Calculated results with some random noise added

compound  system  theory  remark  result
Si  complex formed by interstitial F and a substitutional Te dopant  approximate HSE06  -  pairing energy (positive means attraction) for Te_Si (q = +2) + F_i (q = -1) ⇌ (Te_Si-F_i) (q = +1) 1.07 eV
monoclinic HfO2  complex formed by an Y dopant on a Hf site and a Ti dopant on a Hf site  approximate HSE06  -  pairing energy (positive means attraction) for Ti_Hf (q = -2) + Y_Hf (q = -1) ⇌ (Ti_Hf-Y_Hf) (q = -3) -0.14 eV
GaN  complex formed by interstitial F and a Fe dopant on a Ga site  approximate HSE06  Fe_Ga–F_i can rearrange into a lower defect; F_i can rearrange into a lower defect  pairing energy (positive means attraction) for Fe_Ga (q = 0) + F_i (q = 0) ⇌ (Fe_Ga-F_i) (q = 0) 0.85 eV